TlPrF4 (Pnma) by ML-DFT-HSE06 (remark: 4f levels left out) → predicted band gap Eg 5.0 eV
SrLa2Sc2O7 (I4/mmm) by ML-DFT-HSE06 → predicted band gap Eg 5.0 eV
amorphous As19Ga81 by ML-r2SCAN+rVV10 (remark: a learned potential made the glass) → ΔE_form 0.0 eV/atom
ScIn3Si7Ru5 (Amm2) by ML-DFT-r2SCAN → ρ(300 K) 54 micro-ohm cm
tavorite-type LiNi(SO4)F by ML-r2SCAN+U and HSE06 → clamped-ion dielectric permittivity ε(∞) 2.6
NaBiO3 (Pnma) by ML-DFT-r2SCAN → B0 99 GPa
ZnInAsS (R3m), Mg at the In position by ML-DFT-HSE06 (remark: further charges may be stable) → acceptor ionization energy (0/-) 0.0 eV
La2Ir3PdAs4 (P-4m2) by ML-DFT-r2SCAN → plasma frequency ωp 3.6 eV
HfTaVHgB4 (P-62m) by ML-DFT-r2SCAN → E_f -0.7 eV/atom
cubic spinel CaFe2O4, interstitial H atom by an ML model of the study of a defect (r2SCAN, against HSE06's band edges) (remark: further charges may be stable) → defect formation enthalpy at mid-gap EF under the growth conditions most favourable to the defect 0.7 eV
AlxGa1−xN (x = 0.1875)/Mg0.25Cd0.125Zn0.625O grown on GaN(0001) by ML-HSE06 + spin-orbit coupling (remark: this method failed a lab check) → conduction band discontinuity ΔEc (positive if higher in Mg0.25Cd0.125Zn0.625O) -0.6 eV
amorphous SiO2/HfO2 gate stack with 75% Ba–25% In oxide dipole layer by ML-DFT-r2SCAN (remark: a learned potential made the glass; this method failed a lab check; the HfO2 is largely crystalline) → Vt shift -1.15 V
Nb7C3N6 (P-31m) by ML-DFT-r2SCAN → predicted band gap Eg 0.0 eV
BaLu2CeS6 (C2/m) by ML-DFT-r2SCAN → B0 45 GPa
CuAlTe2(110) [I-42d] on CaF2(110) [Fm-3m] by ML-r2SCAN+rVV10 with HSE06 band edges → valence band discontinuity ΔEv (positive if higher in CuAlTe2) 5.9 eV
Sc4Pt5Al (Pm) by ML-DFT-r2SCAN → plasma frequency ωp 3.7 eV
LuAg(CO3)2 (P222) by ML-DFT-r2SCAN → hole effective mass 11 m0
amorphous Ti0.79La0.21OxNy (N/(N+O) = 0.5) by ML-r2SCAN+rVV10 (remark: a learned potential made the glass) → density (d) 4.8 g/cm³
amorphous Ga0.42Sc0.36Ti0.22O1.61 by ML-r2SCAN+rVV10 (remark: a learned potential made the glass) → Young modulus 122 GPa
Ca2TiVO6 (P21/c), (11-1) surface by ML-r2SCAN+U+rVV10 → surface energy 1.4 J/m^2
Pm-3m FeCo(110) on F-43m CuI(110) by ML-r2SCAN+rVV10 with HSE06 band edges (remark: this method failed a lab check) → electron Schottky barrier 1.3 eV
amorphous Sr0.47Si0.36Ta0.17OxNy (N/(N+O) = 0.32) by ML-DFT-HSE06 (remark: a learned potential made the glass) → predicted gap with tail states 3.8 eV
KSi8Mo2Sb2N3 (P4/mmm) by ML-DFT-r2SCAN → G-modulus 41 GPa
Pd14AuZn (Amm2) by ML-DFT-r2SCAN → plasma frequency ωp 4.5 eV